Learned estimates of DFT results.

[ML-hybrid DFT (HSE06)] AsIn₂Te [R-3m, no. 166]: energy of formation = -0.30 eV/atom
[ML-hybrid DFT (HSE06)] Bi₂Cs₃P₃S₁₂ [P2₁/c, no. 14], Cs interstitial (Csᵢ) (remark: further charges may be stable): transition level above valence band (+1/0) = 2.39 eV
[ML-r2SCAN+rVV10] amorphous Bi55Cr45 oxide (remark: a learned potential made the glass): density = 6.87 g/cm³
[ML-DFT (r2SCAN)] PdSb₂Ti₂ [P6₃/mmc, no. 194]: energy of formation = -0.47 eV/atom
[ML-DFT (r2SCAN)] S₁₀Sc₃Th₃Y₃ [P2₁/c, no. 14]: plasma frequency = 3.48 eV
[ML-r2SCAN+rVV10] a-In₂O₃–BaO–ZnO (26.6 mol% In₂O₃, 45.6 mol% BaO, 27.8 mol% ZnO) (remark: a learned potential made the glass): formation energy = -2.12 eV/atom
[ML-r2SCAN with HSE06 band edges] BCa₃N₃ [P4/mmm, no. 123], Li replacing Ca (LiCa), defect formation energy minimized over growth conditions (remark: further charges may be stable): formation energy with Fermi level in mid gap = 0.66 eV
[ML-hybrid DFT (HSE06)] amorphous Se62Al31Ti7 oxynitride with 9% N (remark: a learned potential made the glass): predicted gap with tail states = 3.88 eV
[ML-DFT (r2SCAN)] BPdPt [P2₁2₁2₁, no. 19]: plasma energy in r2SCAN = 4.57 eV
[ML-r2SCAN with HSE06 band edges] BaB4O7 [Pmn21], interstitial Ba, in the growth that favours it most (remark: further charges may be stable): formation energy with Fermi level in mid gap = 8.23 eV
[ML-HSE06+SOC] In₀.₆₂₅Al₀.₀₆₂₅Ga₀.₃₁₂₅P/GaAs₁₋ₓPₓ (x = 0.8125) on a (110) GaAs substrate (remark: this method failed a lab check): electron barrier from the first layer into the second = 0.05 eV
[ML-DFT (r2SCAN)] Be₅CaP₄ [R3m, no. 160]: hole mass = 0.42 m_e
[ML-DFT (r2SCAN)] AmBa₂BiO₈Rh [Pc, no. 7]: mean electron mass = 5.2 m_e
[an ML model of a dielectric-dependent hybrid+SOC] β-AlGaO₃/β-AlInₓGa₁₋ₓO₃ (x = 0.5) on a (−201) β-Al₁.₅Ga₀.₅O₃ substrate (remark: this method failed a lab check): hole barrier from the first layer into the second = -0.53 eV
[ML-hybrid DFT (HSE06)] Ag₃C₂LaPb₂S₆ (31-1) [C2/m, no. 12], from the bulk band edges: ionization energy = 5.47 eV
[ML-DFT (r2SCAN)] a-SiO₂–Y₂O₃–MgO (85.2 mol% SiO₂, 9.3 mol% Y₂O₃, 5.5 mol% MgO) (remark: a learned potential made the glass): formation energy = -3.05 eV/atom
[ML-HSE06+SOC] GaP/Al₀.₁₂₅Ga₀.₈₇₅As₀.₅P₀.₅ on a (110) InP substrate (remark: this method failed a lab check): hole barrier from the first layer into the second = -0.08 eV
[ML-r2SCAN+rVV10] a-Ge₂₆Te₁₆Se₅₈ (at.%) (remark: a learned potential made the glass): formation energy = -0.13 eV/atom
[ML-r2SCAN+rVV10] tetragonal TiAl₃(001) on cubic BAs(110) (remark: this method failed a lab check): work of separation = 2.45 J/m²
[ML-r2SCAN+rVV10] Ta₂NiS₆ homobilayer (remark: this method failed a lab check): work of separation = 0.328 J/m²
[ML-r2SCAN and r2SCAN+rVV10] Li₄S₄Si [Cmcm, no. 63]: static permittivity = 8.1
[ML-DFT (r2SCAN)] amorphous Si41Al30Ta24Y5 oxide (remark: a learned potential made the glass): predicted gap with tail states = 3.87 eV
[ML-r2SCAN+U] Co₂GaLi₃O₆ [C2/m, no. 12]: energy of formation = -1.89 eV/atom
[ML-DFT (r2SCAN)] In₂PdZr [P4/mmm, no. 123]: plasma frequency = 4.69 eV